A fitted model's guesses for possibly hypothetical materials (not calculations):

[ML-DFT-HSE06] amorphous As26Ge30Te32Se12 (remark: a learned potential made the glass): predicted band gap (tail states excluded) = 1.44 eV
[ML-DFT-r2SCAN] amorphous Ba62Si28W10 oxynitride with 27% N (remark: a learned potential made the glass): predicted gap with tail states = 2.48 eV
[ML-r2SCAN+D3] glassy Ge0.23Sb0.05Se0.72 (remark: a learned potential made the glass): predicted band gap (tail states excluded) = 1.73 eV
[ML-DFT-r2SCAN] glassy GeTiAlTaOxNy (Ge:Ti:Al:Ta = 43:20:20:17, O:N = 94:6) (remark: a learned potential made the glass): predicted gap with tail states = 2.98 eV
[ML-DFT-r2SCAN] amorphous Se41Al38Ti12Sc9 oxide (remark: a learned potential made the glass): predicted gap with tail states = 3.04 eV
[ML-DFT-HSE06] glassy Al0.53Ge0.27La0.2O1.635 (remark: a learned potential made the glass): predicted gap with tail states = 5.15 eV
[ML-r2SCAN+D3] amorphous Sb32Ge5Se35Te28 (remark: a learned potential made the glass): predicted band gap (tail states excluded) = 1.23 eV
[ML-DFT-r2SCAN] amorphous (SiO2)0.675(La2O3)0.325 (remark: a learned potential made the glass): predicted gap with tail states = 4.54 eV
[ML-DFT-HSE06] glassy SiAlLaOxNy (Si:Al:La = 66:30:4, O:N = 84:16) (remark: a learned potential made the glass): predicted gap with tail states = 4.79 eV
[ML-DFT-r2SCAN] glassy Ti0.65Si0.19Ta0.09Al0.07O2.01 (remark: a learned potential made the glass): predicted gap with tail states = 2.94 eV
[ML-r2SCAN+D3] glassy Si0.68Sb0.32 (remark: a learned potential made the glass): predicted band gap (tail states excluded) = 1.41 eV
[ML-DFT-r2SCAN] glassy GaYAlOxNy (Ga:Y:Al = 59:34:7, O:N = 92:8) (remark: a learned potential made the glass): predicted gap with tail states = 3.22 eV
[ML-r2SCAN+D3] glassy As0.06Sb0.05Se0.73S0.16 (remark: a learned potential made the glass): predicted band gap (tail states excluded) = 1.55 eV
[ML-DFT-r2SCAN] amorphous Cr64Al36 oxynitride with 39% N (remark: a learned potential made the glass): predicted gap with tail states = 1.92 eV
[ML-DFT-HSE06] glassy Si0.21As0.11Sb0.14Te0.43S0.11 (remark: a learned potential made the glass): predicted band gap (tail states excluded) = 1.74 eV
[ML-DFT-HSE06] glassy Ga0.18As0.04Sb0.43Te0.35 (remark: a learned potential made the glass): predicted band gap (tail states excluded) = 1.30 eV